# Machine-learning estimates for materials that may not exist (not calculations)

With ML-DFT-r2SCAN, we obtain for HfTi2In in Cmcm, no. 63 a bulk modulus K of 108 GPa.

With ML-r2SCAN+rVV10, we obtain for PbAc4Te3 in I4/mmm, no. 139 a bulk modulus K of 53 GPa.

Calculations on LiMgTiBr7 in P1, no. 1 with ML-r2SCAN+rVV10 yield a bulk modulus K of 17 GPa.

Calculations on ZrSc5Si6Sn in P6_322, no. 182 with ML-DFT-PBEsol yield a bulk modulus K of 105 GPa.